ML-r2SCAN predicts that non-crystalline P73Ni27 (remark: a learned potential made the glass; the modulus is about 15% above a fully relaxed glass's) has a Young modulus of 81 GPa.
ML-r²SCANh predicts that orthorhombic arsenic(III) oxychloride (space group P212121, no. 19) has an ε_∞ of 3.37.
ML-r2SCAN predicts that the (114) surface of Ce3Ag4Sn4 (space group Immm) has a vacuum work function of 3.80 eV.
ML-HSE06 with spin–orbit coupling predicts that the In0.9375Ga0.0625P0.4375Sb0.5625/In0.25Al0.75As0.75Sb0.25 heterojunction, pseudomorphic on GaSb(001) (remark: this method failed a lab check) has a VBO (In0.9375Ga0.0625P0.4375Sb0.5625 relative to In0.25Al0.75As0.75Sb0.25) of 0.33 eV.
ML-r²SCAN+rVV10 gives MoTeSe (space group R3m) (remark: without LO-TO splitting) a highest phonon wavenumber at q = 0 (without LO–TO splitting) of 331 cm^-1.
ML-HSE06 gives orthorhombic CaYScO4 (space group Pnma, no. 62) a predicted energy band gap of 5.19 eV.
ML-r²SCAN+rVV10 predicts that amorphous S67Mg28Ga5 oxide (remark: a learned potential made the glass) has a mass per unit volume of 2.89 g/cc.
ML-r2SCAN gives orthorhombic Sc5ZrY6 (space group Immm, no. 71) a predicted energy band gap of 0.00 eV.